# Surrogate-model predictions for materials that may not exist

formula  space group  theory  permittivity at 633 nm (ε1)
rhombohedral Sr₇Ru₄O₁₅H₂  R3̄m, no. 166  ML-r2SCAN  4.1
hexagonal TbPtP  P6̄m2, no. 187  ML-r2SCAN  3.0
orthorhombic MgYZnIn  Pmmm, no. 47  ML-r2SCAN  0.9
tetragonal PtZn₈  I4/mmm, no. 139  ML-r2SCAN  -24.5